Surrogate-model predictions

{"compound": "4H-SiC", "system": "O_C-Sc_Si pair", "method": "estimated HSE06", "remark": "shallow levels aren't counted", "CBM-referenced depth of ε(0/-1) [eV]": 0.38}